Neural-network predictions for real and hypothetical materials (not calculations):

[ML-r²SCAN] Ta3Al/Al2O3 gate stack (remark: a learned potential made the glass; this method failed a lab check): metal gate effective work function = 3.80 eV
[ML-r²SCAN] AlLu on amorphous Al2O3 with 7 O/nm² between them (remark: a learned potential made the glass; this method failed a lab check): metal gate effective work function = 3.24 eV
[ML-r²SCAN] crystalline BaN/ZrO2 gate stack (remark: a learned potential made the glass; this method failed a lab check): metal gate effective work function = 3.57 eV
[ML-r²SCAN] crystalline ScZrN2/ZrO2 gate stack, with 7 O/nm² at the interface (remark: a learned potential made the glass; this method failed a lab check): metal gate effective work function = 3.62 eV
[ML-r²SCAN] AuBe on amorphous HfSiO4 (remark: a learned potential made the glass; this method failed a lab check): metal gate effective work function = 4.19 eV
[ML-r²SCAN] crystalline Nb3InC4/HfO2 gate stack, with 4.5 O/nm² at the interface (remark: a learned potential made the glass; this method failed a lab check): metal gate effective work function = 4.03 eV
[ML-r²SCAN] crystalline AuNb/Al2O3 gate stack, with 2 O/nm² at the interface (remark: a learned potential made the glass; this method failed a lab check): metal gate effective work function = 4.40 eV
[ML-r²SCAN] MoV/SiO2 gate stack (remark: a learned potential made the glass; this method failed a lab check): metal gate effective work function = 3.98 eV
[ML-r²SCAN] Ti3V/Al2O3 gate stack (remark: a learned potential made the glass; this method failed a lab check): metal gate effective work function = 3.70 eV
[ML-r²SCAN] PbSi3 on amorphous HfSiO4 (remark: a learned potential made the glass; this method failed a lab check): metal gate effective work function = 4.31 eV
[ML-r²SCAN] largely disordered BeNb on amorphous ZrO2 with 4.5 O/nm² between them (remark: a learned potential made the glass; this method failed a lab check): metal gate effective work function = 3.73 eV
[ML-r²SCAN] Nb3Ti/Al2O3 gate stack, with 4.5 O/nm² at the interface (remark: a learned potential made the glass; this method failed a lab check): metal gate effective work function = 3.98 eV
[ML-r²SCAN] Bi3Ta/HfSiO4 gate stack (remark: a learned potential made the glass; this method failed a lab check): metal gate effective work function = 4.45 eV
[ML-r²SCAN] Sr3Co on amorphous SiO2 (remark: a learned potential made the glass; this method failed a lab check): metal gate effective work function = 2.86 eV
[ML-r²SCAN] Mo3Ru/HfSiO4 gate stack, with 7 O/nm² at the interface (remark: a learned potential made the glass; this method failed a lab check): metal gate effective work function = 4.90 eV
[ML-r²SCAN] crystalline HfZrN2/ZrO2 gate stack (remark: a learned potential made the glass; this method failed a lab check): metal gate effective work function = 3.63 eV